{"compound": "rhombohedral Bi2OS2", "space_group": "R3m, rhombohedral", "system": "point defect O_{i}, at the defect's most favorable μ limit", "method": "ML-r²SCAN+rVV10 with HSE06 band edges", "remark": "further charges may be stable", "ΔH_f (E_F = E_VBM + E_g/2) [eV]": 1.25}